- AcTcO4F2 in C2/m: ML-HSE06 (remark: without LO-TO splitting) top zone-centre optical mode 991 1/cm
- orthorhombic CoS$_3$Sb in Pnma: ML-r2SCAN (remark: without LO-TO splitting) top zone-centre optical mode 374 1/cm